Neural-network predictions for possibly hypothetical materials

[ML-r2SCAN with HSE06 band edges] Ti2AlN deposited on BP (110) (remark: this method failed a lab check): Schottky barrier height for electrons = 1.2 eV
[ML-DFT-PBEsol] Fe3Pt12Zn (102) (space group #123): E_surf = 2.2 J/m²